Approximate values from a learned model for real and hypothetical materials

Ag2EuSiSe4 (I222) / ML-r²SCAN+rVV10 / mean electron mass: 0.251 m_e
Rh7Ru14Ga3Zn37Sr (I4/mmm) / ML-r2SCAN meta-GGA / bulk modulus: 153 GPa
La2Zr8S5O5 (Cm) / ML-r2SCAN meta-GGA / shear modulus: 73 GPa
AlGaH4 (F-43m) / ML-HSE06 hybrid DFT / estimated band gap: 2.59 eV
SmSF (001) [P4/nmm] on a cadmium selenide (10-10) [P63mc] substrate / ML-r²SCAN+rVV10 (remark: this method failed a lab check) / work of separation: 0.44 J/m²
Pd4CuAlCa2 (C2/m) / ML-r2SCAN meta-GGA / plasma frequency: 4.64 eV
junction between AlGaP (37.5% Al) and gallium phosphide, (110) orientation, at the in-plane lattice constant of Al0.5Ga0.5P / ML-HSE06 with spin–orbit coupling (remark: this method failed a lab check) / hole barrier from the first layer into the second: -0.23 eV
Ca2CuP2O8 (P21), (001) facet, from the bulk band edges / ML-HSE06 hybrid DFT / ionization energy: 8.10 eV
crystalline Cu3Ni/a-HfO2, with 4.5 interfacial O atoms per nm² / ML-r2SCAN meta-GGA (remark: a learned potential made the glass; this method failed a lab check) / effective work function: 5.68 eV
junction between CdMgS (37.5% Cd) and Hg0.3125Zn0.6875S0.375Se0.625, (110) orientation, at the in-plane lattice constant of Ge / ML-HSE06 with spin–orbit coupling (remark: this method failed a lab check) / electron barrier from the first layer into the second: -0.73 eV
K3SnHF8 (C2/c) / ML-r²SCAN and HSE06 / static permittivity: 5.72
monoclinic monocalcium gallate, substitutional arsenic on the oxygen site, at the chemical potential limit most favorable to the defect / ML-r²SCAN with HSE06 band edges (remark: further charges may be stable) / formation energy with Fermi level in mid gap: 2.35 eV
NiCuO2 (I41/amd) / ML-r²SCAN+U and HSE06 / static permittivity: 11.2
junction between Al0.8125Ga0.1875As0.8125Sb0.1875 and In0.25Al0.1875Ga0.5625As0.5Sb0.5, (001) orientation, at the in-plane lattice constant of InP / ML-HSE06 with spin–orbit coupling (remark: this method failed a lab check) / hole barrier from the first layer into the second: -0.54 eV
junction between β-Al0.75In0.5Ga0.75O3 and β-(Al0.75Ga0.25)2O3, (001) orientation, at the in-plane lattice constant of β-Ga2O3 / an ML model of a dielectric-dependent hybrid with spin–orbit coupling (remark: this method failed a lab check) / hole barrier from the first layer into the second: 0.42 eV
a-Co62Fe24B14 / ML-r2SCAN meta-GGA (remark: a learned potential made the glass; the modulus is about 15% above a fully relaxed glass's) / Young's modulus: 168 GPa
melt-quenched amorphous B0.56Al0.33Ca0.11O0.184N0.84 / ML-r²SCAN with HSE06's shift (remark: a learned potential made the glass; this method failed a lab check) / estimated Tauc gap: 4.30 eV
Ga3Nb2Hf3N (P63/mcm) / ML-r2SCAN meta-GGA / shear modulus: 107 GPa
TiHf2C2 (R-3m) / ML-r2SCAN meta-GGA / shear modulus: 82 GPa
Ta3Sb/a-Al2O3 / ML-r2SCAN meta-GGA (remark: a learned potential made the glass; this method failed a lab check) / effective work function: 4.30 eV
Pt3Mg2Ge (P63/mmc) / ML-r2SCAN meta-GGA / estimated band gap: 0.00 eV
Cu2B2Te3Se (C2) / ML-r2SCAN meta-GGA / mean lattice thermal conductivity with one isotope of each element at 300 K by the Boltzmann equation in r2SCAN: 8.9 W/(m K)
melt-quenched amorphous Ge42Sb8Se32S18 / ML-r2SCAN meta-GGA (remark: a learned potential made the glass) / static dielectric constant: 19.5
CaGe2O6 (P-31m), neutral Ca vacancy, Ca-rich / ML-r2SCAN meta-GGA / defect formation energy: 12.53 eV